Machine-learning estimates (not first-principles results):

[ML-HSE06] ZnGeN2 (P42/mmc), Fe on Ge's site (remark: further charges may be stable): charge-state transition level (+1/0) referenced to the VBM = 0.29 eV